bilayer FePS3 by ML-r²SCAN+rVV10 (remark: this method failed a lab check) -> interlayer separation energy 0.269 J m⁻²
2L-CsNi₅Br₁₁ by ML-r²SCAN+rVV10 (remark: this method failed a lab check) -> interlayer separation energy 0.233 J m⁻²
2L-Ac₂PTe₂ by ML-r²SCAN+rVV10 (remark: this method failed a lab check) -> interlayer separation energy 0.288 J m⁻²
bilayer CuBr(OH) by ML-r²SCAN+rVV10 (remark: this method failed a lab check) -> interlayer separation energy 0.389 J m⁻²
2L-PdPTe by ML-r²SCAN+rVV10 (remark: this method failed a lab check) -> interlayer separation energy 0.450 J m⁻²
2L-AuPS₃ by ML-r²SCAN+rVV10 (remark: this method failed a lab check) -> interlayer separation energy 0.242 J m⁻²
bilayer AgC3OH4I by ML-r²SCAN+rVV10 (remark: this method failed a lab check) -> interlayer separation energy 0.238 J m⁻²
2L-PbAs₂S₄ by ML-r²SCAN+rVV10 (remark: this method failed a lab check) -> interlayer separation energy 0.296 J m⁻²